Values estimated by a neural network for materials that may not exist (not first-principles results).

| crystal | space group | system | method | remark | result |
|---|---|---|---|---|---|
| SnPt3K2Se6 | R-3m, #166 | neutral vacancy on the Se sublattice (VSe), Se-rich regime | ML-r2SCAN+rVV10 | - | E_f 2.6 eV |
| MoO2 (010) (P21/c)/TiS3 (001) (P21/m) | - | - | ML-r2SCAN+rVV10 | this method failed a lab check | work of separation 0.2 J/m^2 |
| Si2Pd9Ga | P4/mmm, #123 | - | ML-DFT-r2SCAN | - | estimated bandgap 0.0 eV |
| glassy Nb0.54Ti0.26Al0.2O2.17 | - | - | ML-r2SCAN with HSE06's shift | a learned potential made the glass; this method failed a lab check | estimated Tauc-plot optical bandgap 4.2 eV |
| Ba in an hcp Co matrix (T = 500 K) | - | - | ML-DFT-r2SCAN | - | ΔG_seg (bulk → GB) -2.1 eV |
| LaSrSbTe | R3m, #160 | substitutional Eu impurity at the Sr site (EuSr) | ML-r2SCAN+rVV10 with HSE06 band edges | further charges may be stable | (+/0) level relative to the valence band maximum 0.2 eV |
| PtSrAs2O5 | P-1, #2 | (010) surface | ML-r2SCAN+rVV10 | - | VBM depth below vacuum 5.3 eV |
| Hg6SiSe8 | P-42m, #111 | vacancy on the Hg sublattice (VHg), at the chemical potential limit most favorable to the defect | ML-r2SCAN+rVV10 with HSE06 band edges | further charges may be stable | midgap formation energy 1.1 eV |